triclinic Mn3S4 (No. 2) was studied in ML-r2SCAN shifted to the HSE06 gap, where its refractive index at long wavelengths equals 3.4.